Formula	Space group	Method	Hole density of states mass [m_e]
Sr2ScAlTe5	Cmc2_1, orthorhombic	ML-r²SCAN+rVV10	1.1
Ca10InGa8As17	Fmm2, orthorhombic	ML-DFT-r2SCAN	1.0
Nb8O21	P-1, triclinic	ML-r²SCAN+U	7
ordered SrCd0.5Zn0.5OSe	P3m1, trigonal	ML-DFT-r2SCAN	2.2
C10H11N3S2	P-1, triclinic	ML-r²SCAN+rVV10	7
ThTeSe	Pnma, orthorhombic	ML-r²SCAN+rVV10	0.5
Ac2CdGe4I2Br14	P1	ML-r²SCAN+rVV10	2.6
Tl2CaPu3O12	C2/m	ML-DFT-r2SCAN	3.8